A fitted model's guesses for materials that may not exist (not calculations).

With ML-r2SCAN+U, we obtain for orthorhombic ordered BeI₀.₅Br₁.₅ (space group P222₁) a predicted direct gap Eg^dir of 5.16 eV.

With ML-r2SCAN+U, we obtain for Mg8Mn2Ru2O13 (space group C2/m) a predicted direct gap Eg^dir of 0.84 eV.

Calculations on trigonal Cr₂HfO₈ (chromium hafnium oxide) (space group P-3m1) with ML-r2SCAN+rVV10 yield a predicted direct gap Eg^dir of 2.54 eV.

Calculations on FeScPO5 (space group Cc) with ML-r2SCAN+U yield a predicted direct gap Eg^dir of 3.11 eV.

Calculations on rhombohedral CdHgSbAuO₆ (space group R3) with ML-r2SCAN+rVV10 yield a predicted direct gap Eg^dir of 1.19 eV.

With ML-HSE, we obtain for tetragonal Be₄PoS₃ (space group I-42m) a predicted direct gap Eg^dir of 2.77 eV.

With ML-r2SCAN+U, we obtain for monoclinic NdNi₂F₇ (neodymium nickel fluoride) (space group P2₁) (remark: 4f levels left out) a predicted direct gap Eg^dir of 4.99 eV.

With ML-r2SCAN+U+rVV10, we obtain for trigonal V₂NiO₆ (vanadium nickel oxide) (space group P-31m) a predicted direct gap Eg^dir of 1.75 eV.

With ML-r2SCAN+U, we obtain for orthorhombic Mn₃PdCl₈ (manganese palladium chloride) (space group Cmmm) a predicted direct gap Eg^dir of 1.16 eV.

Calculations on rhombohedral InTaCl₆ (indium tantalum chloride) (space group R-3m) with ML-r2SCAN+rVV10 yield a predicted direct gap Eg^dir of 2.39 eV.

Calculations on orthorhombic Na₂Zn₂ZrS₅ (sodium zinc zirconium sulfide) (space group Cmcm) with ML-HSE yield a predicted direct gap Eg^dir of 1.93 eV.

With ML-r²SCAN, we obtain for trigonal TlMnAs₃S₆ (space group P31c) a predicted direct gap Eg^dir of 1.74 eV.

With ML-r2SCAN+rVV10, we obtain for triclinic C₂₄F₂₆N₄O₁₄Cd (space group P-1) a predicted direct gap Eg^dir of 3.13 eV.

With ML-r²SCAN, we obtain for cubic Mg₄P₆N₁₂Se (space group I-43m) a predicted direct gap Eg^dir of 5.63 eV.

With ML-r2SCANh, we obtain for monoclinic C₄H₁₀BrNO (space group P2₁/c) a predicted direct gap Eg^dir of 6.21 eV.

Calculations on monoclinic Ba₃MgZr₅O₁₄ (barium magnesium zirconium oxide) (space group C2/m) with ML-r²SCAN yield a predicted direct gap Eg^dir of 3.93 eV.

Calculations on RbBa2H11Os6Cl6 (space group P-1) with ML-r2SCAN+rVV10 yield a predicted direct gap Eg^dir of 1.69 eV.

With ML-r²SCAN, we obtain for tetragonal Cu₂CdTiS₄ (copper cadmium titanium sulfide) (space group P-42m) a predicted direct gap Eg^dir of 1.48 eV.

With ML-r2SCAN+rVV10, we obtain for monoclinic BaDyCuSe₃ (barium dysprosium copper selenide) (space group C2/m) (remark: 4f levels left out) a predicted direct gap Eg^dir of 0.92 eV.

Calculations on monoclinic BiTaO₄ (bismuth tantalum oxide) (space group C2/c) with ML-r²SCAN yield a predicted direct gap Eg^dir of 3.44 eV.

With ML-HSE, we obtain for Cs2MoCl6 (space group P-3m1) a predicted direct gap Eg^dir of 1.50 eV.

With ML-HSE, we obtain for CuV2(NS4)3 (space group C2) a predicted direct gap Eg^dir of 1.52 eV.

Calculations on monoclinic Na₄NiSeO₆ (space group C2) with ML-r2SCAN+U yield a predicted direct gap Eg^dir of 2.10 eV.

With ML-HSE, we obtain for orthorhombic Ra₂PaO₂N₂H (space group Pnma) a predicted direct gap Eg^dir of 3.03 eV.